Rough figures, taken from calculations and perturbed at random

α-quartz SiO2, Ga atom at an interstitial site with charge +1 by approximate r2SCAN -> migration enthalpy (along [0 0 1]) 0.09 eV
4H-SiC, complex of P on the Si sublattice and Be occupying one Si site at nearest-neighbour separation by approximate HSE06 -> charge-neutral pair binding energy 3.8 eV
monoclinic ZrO2 (space group P21/c), Mg replacing a Zr atom next to an Y atom occupying a Zr site by approximate HSE06 -> binding energy with pair and constituents neutral 0.96 eV
ZB GaAs, Cu occupying one Ga site with Be occupying one Ga site as its nearest neighbour by approximate HSE06 -> -1/-2 charge-state transition energy above the VBM 0.81 eV
beta-Ga2O3 (space group C2/m), single Hf atom replacing Ga adjacent to the Ca_Ga substitutional defect by approximate HSE06 -> location of ε(+1/0) above the valence band edge 0.16 eV
HfO2 (space group Pca21), F on the O sublattice and Sc occupying one Hf site side by side by approximate HSE06 -> association energy for F_O(-1) + Sc_Hf(-1) → F_O–Sc_Hf(-2) 0.09 eV
alpha-Al2O3 (space group R-3c), substitutional Mg on the Al site with Mg on the Al sublattice as its nearest neighbour by approximate HSE06 -> binding energy for Mg_Al(0) + Mg_Al(+1) → Mg_Al–Mg_Al(+1) 0.24 eV
silicon, 1NN complex of the Sb_Si substitutional defect with a single Au atom replacing Si by approximate HSE06 -> ε(+1/0) referenced to the valence band edge 0.42 eV
wurtzite GaN, 1NN complex of an extra N atom between lattice sites with the In-on-Ga substitution by approximate HSE06 -> binding energy associated with In_Ga(0) + N_i(+1) → In_Ga–N_i(+1) -0.37 eV
LiTaO3 (space group R3c), silicon migration by the interstitial mechanism, rhombohedral, charge +2 by approximate r2SCAN -> activation energy for migration (in all three dimensions) 2.61 eV
bulk hexagonal BN, Si replacing a B atom paired with Si on the B site by approximate HSE06 (remark: Si_B–Si_B(-2) has rearranged away from the named sites) -> position of the 0/-2 level above the VBM 4.44 eV
wurtzite AlN, complex of Hf replacing an Al atom and Y replacing an Al atom by approximate HSE06 -> binding energy (positive if they attract) (Fermi level at the conduction band's bottom) 0.39 eV
rutile SnO2, In_Sn-In_Sn pair by approximate HSE06 -> fixed-charge binding energy for In_Sn(0) + In_Sn(0) → In_Sn–In_Sn(0) 0.31 eV
Pt (space group Fm-3m), Ru substituting Pt and migrating via a Pt vacancy, fcc by approximate r2SCAN (remark: The final single points moved r2SCAN's barrier by -0.27 eV, so it depends on the k-points, or on which electronic state a run finds) -> migration barrier (in all three dimensions) 1.59 eV
tetragonal SrTiO3, Al on Ti's site next to F on O's site by approximate HSE06 (remark: sensitive to the host's soft mode; the perfect host can distort, which the reference lacks) -> ε(+1/0) referenced to the valence band edge -0.1 eV
diamond-cubic Ge, H interstitial beside substitutional C on the Ge sublattice by approximate HSE06 -> thermodynamic 0/-1 level above the valence band 0.5 eV
hexagonal La2O3, Al_La-Ge_La pair by approximate HSE06 -> neutral-state association energy 0.24 eV
diamond, O on the C site beside a Mg atom occupying a C site by approximate HSE06 -> transition level above valence band (+2/+1) 0.26 eV
GaSb (space group F-43m), interstitial Ca [+2], zinc-blende by approximate r2SCAN -> rate-limiting migration barrier (in all three dimensions) 1.27 eV
zinc-blende BAs, As on the B site paired with a B vacancy by approximate HSE06 -> energy released by the reaction As_B(+1) + v_B(-1) → As_B–v_B(0) 2.5 eV
2H-WS2 (space group P63/mmc), N on S's site next to Ta on W's site by approximate HSE06 -> binding energy (positive if they attract) (N_S(-1) + Ta_W(-1) → N_S–Ta_W(-2)) -0.47 eV
hcp Co, B(i) by approximate r2SCAN -> migration energy (within the (0 0 1) plane) 0.85 eV
bixbyite Sc2O3, N occupying one O site with a vacancy on the Sc sublattice as its nearest neighbour by approximate HSE06 -> Fermi-level-dependent binding energy at mid-gap 0.64 eV
orthorhombic YF3, P interstitial, q = +5 by approximate r2SCAN (remark: 1 of the search's elastic bands or relaxations gave no result, which could hide a lower path) -> migration barrier (along [0 1 0]) 2.68 eV